Machine-learning estimates, not calculations

{"compound": "AgBr (100) (Fm-3m)/SrHfO3 (010) (Pnma)", "method": "ML-r2SCAN+rVV10", "W_sep [J/m2]": 1}